Machine-learning estimates for materials that may not exist:

| formula | method | remark | ε(0) |
|---|---|---|---|
| amorphous Zr–O–N (34.7 at.% Zr, 56.8 at.% O and 8.5 at.% N) | ML-r2SCAN | a learned potential made the glass | 26 |
| amorphous P–In–Sn–Mg–O (11.1 at.% P, 10.7 at.% In, 8.7 at.% Sn, 4.2 at.% Mg and 65.3 at.% O) | ML-r2SCAN | a learned potential made the glass | 11 |
| amorphous Zr–La–Hf–O (23.3 at.% Zr, 5.8 at.% La, 5.1 at.% Hf and 65.7 at.% O) | ML-r2SCAN | a learned potential made the glass | 24 |
| amorphous Al67P12Li13Si8 oxide | ML-r2SCAN | a learned potential made the glass | 7.1 |
| amorphous Sb50Ga28Hf22 oxide | ML-r2SCAN | a learned potential made the glass | 14 |
| amorphous Si–K–B–O (23.8 at.% Si, 11.1 at.% K, 4.8 at.% B and 60.3 at.% O) | ML-r2SCAN | a learned potential made the glass | 5.3 |
| amorphous GeAsTeS (atomic ratio Ge:As:Te:S = 17:49:23:11) | ML-r2SCAN | a learned potential made the glass | 17 |
| amorphous BCN (atomic ratio B:C:N = 54:25:21, ρ = 2.530 g/cm³) | ML-r2SCAN | a learned potential made the glass | 11 |
| amorphous Si–Al–B–P–O (20.4 at.% Si, 8.5 at.% Al, 4.6 at.% B, 1.8 at.% P and 64.8 at.% O) | ML-r2SCAN | a learned potential made the glass | 4.3 |
| amorphous Zn–Ge–W–O (15.7 at.% Zn, 14.6 at.% Ge, 6.2 at.% W and 63.5 at.% O) | ML-r2SCAN | a learned potential made the glass | 10 |
| amorphous Sn–Zn–Ga–O (16.4 at.% Sn, 16.4 at.% Zn, 7.2 at.% Ga and 60 at.% O) | ML-r2SCAN | a learned potential made the glass | 14 |
| amorphous Si57C21N11H11 at 2.253 g/cm³ | ML-r2SCAN | a learned potential made the glass | 12 |
| amorphous Zr–Nb–Bi–O (15 at.% Zr, 12.5 at.% Nb, 4.5 at.% Bi and 68 at.% O) | ML-r2SCAN | a learned potential made the glass | 24 |
| amorphous SiC₀.₀₆₉N₀.₃₁₉ (ρ = 2.618 g/cm³) | ML-r2SCAN | a learned potential made the glass | 16 |
| amorphous Ta85Ge11Bi4 oxide | ML-r2SCAN | a learned potential made the glass | 18 |
| amorphous Nb–Ta–Ga–O (14.9 at.% Nb, 9.1 at.% Ta, 6.4 at.% Ga and 69.6 at.% O) | ML-r2SCAN | a learned potential made the glass | 18 |
| amorphous Cu95Zr5 oxide | ML-r2SCAN | a learned potential made the glass | 14 |
| amorphous P–Sr–O–N (20.2 at.% P, 17.2 at.% Sr, 52.6 at.% O and 10 at.% N) | ML-r2SCAN | a learned potential made the glass | 9 |
| amorphous Al–Si–Ti–O (20.2 at.% Al, 12.8 at.% Si, 3.7 at.% Ti and 63.3 at.% O) | ML-r2SCAN | a learned potential made the glass | 7.2 |
| amorphous GeSiTe (atomic ratio Ge:Si:Te = 23:39:38) | ML-r2SCAN | a learned potential made the glass | 17 |
| amorphous Te–Nb–Hf–O (22.1 at.% Te, 8 at.% Nb, 1.9 at.% Hf and 68 at.% O) | ML-r2SCAN | a learned potential made the glass | 24 |
| amorphous Ni60La25Ti15 oxide | ML-r2SCAN | a learned potential made the glass | 19 |
| amorphous Si–Ga–Hf–O (17 at.% Si, 16.6 at.% Ga, 2.5 at.% Hf and 63.9 at.% O) | ML-r2SCAN | a learned potential made the glass | 7.2 |
| amorphous Nb–Hf–Y–O (15.4 at.% Nb, 11.7 at.% Hf, 4.4 at.% Y and 68.5 at.% O) | ML-r2SCAN | a learned potential made the glass | 21 |
| amorphous Si67Y33 oxynitride with 21% N | ML-r2SCAN | a learned potential made the glass | 10 |
| amorphous Sr–Sc–Si–Hf–O–N (14.3 at.% Sr, 12.6 at.% Sc, 8 at.% Si, 7.2 at.% Hf, 46.3 at.% O and 11.6 at.% N) | ML-r2SCAN | a learned potential made the glass | 15 |
| amorphous AgInGeTe (atomic ratio Ag:In:Ge:Te = 34:7:29:30) | ML-r2SCAN | a learned potential made the glass | 28 |
| amorphous Al–Si–Y–O–N (27.4 at.% Al, 11.4 at.% Si, 3.4 at.% Y, 35.2 at.% O and 22.5 at.% N) | ML-r2SCAN | a learned potential made the glass | 10 |
| amorphous Si–Zr–O–N (27.5 at.% Si, 7.3 at.% Zr, 56.8 at.% O and 8.5 at.% N) | ML-r2SCAN | a learned potential made the glass | 6.5 |
| amorphous Ag29Ge23As9Na39 | ML-r2SCAN | a learned potential made the glass | 18 |
| amorphous PSe (atomic ratio P:Se = 27:73) | ML-r2SCAN | a learned potential made the glass | 10 |
| amorphous BaTeS (atomic ratio Ba:Te:S = 18:23:59) | ML-r2SCAN | a learned potential made the glass | 16 |